Surrogate-model predictions

| compound | symmetry | case | theory | remark | result |
|---|---|---|---|---|---|
| α-Al2O3 | - | complex of substitutional Sb on the Al site and the Mn interstitial | surrogate HSE06 | shallow levels aren't counted | (0/-1) thermodynamic transition level above the valence band edge 6.61 eV |
| diamond cubic Si | Fd-3m | complex of a Si vacancy and the Cu interstitial | ML-HSE06 | - | binding energy (Va_{Si}⁻¹ + Cu_{i}⁺¹ → (Va_{Si}-Cu_{i})⁰, energy cost of separating the pair) 1.69 eV |
| HfO2 | Pca2_1 | complex of substitutional Cd on the Hf site and the Ni interstitial | ML-HSE06 | shallow levels aren't counted | (+3/+2) thermodynamic transition level above the valence band edge 0.42 eV |
| BeO | P6_3mc | diffusion of O-site C via O vacancies, wurtzite, q = +2 | estimated r²SCAN | - | migration barrier 2.58 eV |
| α-quartz SiO2 | P3_221 | complex of substitutional N on the O site and a vacant Si site | ML-estimated HSE06 | - | binding energy (N_{O}⁺¹ + Va_{Si}⁰ → (N_{O}-Va_{Si})⁺¹, energy cost of separating the pair) 4.84 eV |
| zinc-blende SiGe | - | complex of a vacant Ge site and the Li interstitial, ordered alloy | ML-HSE06 | - | binding energy (Va_{Ge}⁻¹ + Li_{i}⁺¹ → (Va_{Ge}-Li_{i})⁰, energy cost of separating the pair) 1.04 eV |
| Ni | Fm-3m | diffusion of Ni-site Sb via Ni vacancies, fcc | estimated r²SCAN | - | migration barrier 1.31 eV |
| 2H-WSe2 | P63/mmc | As on Se's site next to Ga on Se's site | ML-HSE06 | shallow levels aren't counted | (-1/-2) thermodynamic transition level above the valence band edge 1.02 eV |